These calculated values have been blurred a little, so none is exact

[approximate HSE06] polar orthorhombic HfO2, nearest-neighbor pair of a Ta atom occupying a Hf site and substitutional Al on the Hf sublattice (remark: some electrons of Al_Hf–Ta_Hf(-3) may be the host's own): -2/-3 charge-state transition energy above the VBM = 5.17 eV